{"formula": "Na2MgZnCo6Se8", "sg": "No. 64", "xc": "ML-r2SCAN meta-GGA", "largest phonon band gap [cm⁻¹]": 8}